Estimates, from a fitted model

ML-estimated refractive index
MgTeO4 = 1.88
O25 Si8 Sr6 Zn3 = 1.66
LiY<sub>0.95</sub>Er<sub>0.05</sub>F<sub>4</sub> = 1.46
Ba<sub>4</sub>Bi<sub>0.96</sub>La<sub>0.04</sub>O<sub>8</sub>Sb = 2.14
CuH12SeO10 = 1.53
F4 Ir1 = 1.94
CoH<sub>7</sub>C<sub>3</sub>NS<sub>6</sub> = 2.02
Ca2SiZrN4 = 2.37
Cd<sub>0.25</sub>Hg<sub>0.752</sub>Te<sub>0.97</sub>Sb<sub>0.028</sub> = 3.11
O12 Rb2 S3 Sr2 = 1.56
Hf<sub>0.42</sub>Er<sub>0.58</sub>S<sub>1.9</sub> = 2.78
Ca<sub>0.35</sub>Sr<sub>0.3168</sub>Eu<sub>0.0132</sub>Ba<sub>0.32</sub>F<sub>2</sub> = 1.44
Sr0.0766Cd0.3Ga0.0024Pb0.621F2 = 1.72
Cr1 Li1 Na2 O5 Si1 = 1.73
Ge2 I2 O11 Te4 = 2.06
Co1 F7 Hg2 Sc1 = 1.66
Al1 S2 Tl1 [C2/c, monoclinic] = 2.47
Ge1 K2 Te3 = 2.54
Ba1 O5 Si1 Ti1 = 1.98
Pb<sub>0.552</sub>Cu<sub>0.273</sub>Ba<sub>0.175</sub>F<sub>1.97</sub>Cl<sub>0.03</sub> = 1.68
Ga1 Na3 Se7 Si2 = 2.23
In<sub>0.99</sub>Ga<sub>0.01</sub>P = 3.15
Ba4 Ce1 Mn3 Se12 = 3.07
Ag1 Fe1 H1 O5 Se1 = 2.01